Values estimated by a neural network for possibly hypothetical materials.

crystal & symmetry & functional & V-number \\
\hline
orthorhombic Mg$_4$O$_8$SSeV$_2$ & Cccm, orthorhombic & ML-r²SCAN+U shifted to the HSE06 gap & 10.3 \\
orthorhombic Ba$_2$Co$_2$I$_{14}$MnPb$_2$ & Pmm2, orthorhombic & ML-r²SCAN+U+rVV10 shifted to the HSE06 gap & 9.2 \\
cubic AlBaHfLaO$_6$ & F-43m, cubic & ML-r²SCAN shifted to the HSE06 gap & 43.7 \\
monoclinic Ba$_2$CoGe$_2$O$_7$ & C2/c, monoclinic & ML-r²SCAN+U shifted to the HSE06 gap & 41.2 \\
K5LiCe2(SO4)6 & C2/m & ML-r²SCAN+U shifted to the HSE06 gap & 89 \\
monoclinic BaO$_6$Sc$_2$Ti & P2$_1$/c, monoclinic & ML-r²SCAN shifted to the HSE06 gap & 29.0 \\
Sr4CaY4Nb2O16 & C2 & ML-r²SCAN shifted to the HSE06 gap & 33.7 \\
orthorhombic Br$_2$CrF & Immm, orthorhombic & ML-r²SCAN+U+rVV10 shifted to the HSE06 gap & 12.5 \\